Pm-3n Nb3Au(100) on Ia-3 Sc2O3(100), fit 2
functional: ML-r2SCAN+rVV10
remark: this method failed a lab check
interface separation energy: 2.3 J m-2

barium calcium zinc phosphide BaCaZnP2 [P1, triclinic], Fe substituting for Ca (FeCa)
functional: ML-r2SCAN with HSE06 band edges
remark: further charges may be stable
charge-state transition level (+1/0) referenced to the VBM: 0.4 eV

Mg5Cr2N7 [P-1]
functional: ML-r2SCAN meta-GGA
bulk elastic modulus: 137 GPa

In0.5Al0.5As/GaAs0.1875Sb0.8125 on GaSb(001)
functional: ML-HSE06 with spin–orbit coupling
remark: this method failed a lab check
CBO (GaAs0.1875Sb0.8125 relative to In0.5Al0.5As): 0.1 eV

AlAs0.1875P0.8125/AlAs0.375P0.625 on GaSb(001)
functional: ML-HSE06 with spin–orbit coupling
remark: this method failed a lab check
VBO (AlAs0.1875P0.8125 relative to AlAs0.375P0.625): 0.0 eV

amorphous Y39Hf34Al27 oxide
functional: ML-r2SCAN with HSE06's shift
remark: a learned potential made the glass; this method failed a lab check
estimated Tauc gap: 5.6 eV

Na3Ga2RhO6 [C2/m], Zn on Ga's site, in the growth that favours it most
functional: ML-r2SCAN with HSE06 band edges
remark: further charges may be stable
defect formation energy E^f for a mid-gap Fermi level: -0.4 eV

Hf2LuO5I [P2_1/c, monoclinic]
functional: ML-HSE06 hybrid DFT
modulus of rigidity: 37 GPa

Y3Au2Zn4 intermetallic [C2/m, monoclinic], (100) surface
functional: ML-r2SCAN meta-GGA
surface energy γ: 1.3 J m-2

glassy Ge0.29Hf0.28Si0.25Zr0.18O2
functional: ML-r2SCAN+rVV10
remark: a learned potential made the glass
Young's modulus E: 87 GPa

Mn2P2S7 [C2/m], Mn migration by the vacancy mechanism, charge: 2, path: the easiest
functional: ML-r2SCAN+U on a learned potential's paths
migration energy ΔEm: 1.0 eV

ML GaSe in contact with Ta2Se
functional: ML-r2SCAN+rVV10
unrelaxed work of separation W_sep: 0.3 J m-2